- Cu3AsP in P-3m1: ML-PBEsol resistivity at 300 K 21.3 μΩ cm
- Pd2GeP in Pmc2_1: ML-PBEsol resistivity at 300 K 28.6 μΩ cm
- Mn4CoIn5 in P4/mmm: ML-PBEsol resistivity at 300 K 31.2 μΩ cm
- Sc2F3Ga5 in Cmc2_1: ML-PBEsol resistivity at 300 K 57 μΩ cm
- V6RuIr5 in Cmmm: ML-PBEsol resistivity at 300 K 26.5 μΩ cm
- HfZr2Au in Cmce: ML-r2SCAN resistivity at 300 K 50 μΩ cm
- LaMg2 in Fd-3m: ML-r2SCAN resistivity at 300 K 59 μΩ cm
- CsCu15Sn16 in P-3m1: ML-PBEsol + spin-orbit coupling resistivity at 300 K 17.8 μΩ cm
- silicon phosphide in I4mm: ML-r2SCAN resistivity at 300 K 7.7 μΩ cm
- Sc3Fe2Si3 in Cmcm: ML-r2SCAN resistivity at 300 K 65 μΩ cm
- BaCoCa3 in I4mm: ML-r2SCAN resistivity at 300 K 46.1 μΩ cm
- TiLa2 in P6_222: ML-PBEsol + spin-orbit coupling resistivity at 300 K 176 μΩ cm
- La3SiN4 in I4/mcm: ML-r2SCAN resistivity at 300 K 82 μΩ cm
- BaSr2ZnCd2Sb6 in Pnma: ML-PBEsol resistivity at 300 K 74 μΩ cm
- Bi2PuTe4 in R-3m: ML-PBEsol + spin-orbit coupling resistivity at 300 K 174 μΩ cm
- SrNi2Si2 in I4/mmm: ML-r2SCAN resistivity at 300 K 21.6 μΩ cm
- Hf2ZrGaB8 in P6/mmm: ML-r2SCAN resistivity at 300 K 12.2 μΩ cm
- La3Al3Pd2Pt in Pmmm: ML-PBEsol + spin-orbit coupling resistivity at 300 K 73 μΩ cm
- HfMnB3 in Cmcm: ML-PBEsol resistivity at 300 K 22.9 μΩ cm
- Ni2MoRu4Pt2 in R3m: ML-r2SCAN resistivity at 300 K 23.0 μΩ cm
- PtAs in P6_3/mmc: ML-PBEsol + spin-orbit coupling resistivity at 300 K 25.2 μΩ cm
- Ce2Be8AlRh3O4 in P-3m1: ML-r2SCAN resistivity at 300 K 30.3 μΩ cm
- Y2Hf2Ti2Ga3C3 in P-3m1: ML-r2SCAN resistivity at 300 K 43.5 μΩ cm
- ZrBi in P213: ML-r2SCAN resistivity at 300 K 25.7 μΩ cm
- SrCaMg2H12Ir4 in P-4: ML-PBEsol resistivity at 300 K 30.0 μΩ cm
- La7Y48MgAl16 in P4mm: ML-r2SCAN resistivity at 300 K 166 μΩ cm
- La2TiBiB2N in Cmmm: ML-r2SCAN resistivity at 300 K 59 μΩ cm
- IrGa2 in Fm-3m: ML-r2SCAN resistivity at 300 K 16.8 μΩ cm
- Ti2Ca5C4N3 in R-3m: ML-PBEsol resistivity at 300 K 54 μΩ cm
- FeGa3 in I4/mmm: ML-PBEsol + spin-orbit coupling resistivity at 300 K 57 μΩ cm
- BaPtAs2 in Cmcm: ML-PBEsol + spin-orbit coupling resistivity at 300 K 38.7 μΩ cm
- Mg2InP in P6_3/mmc: ML-r2SCAN resistivity at 300 K 52 μΩ cm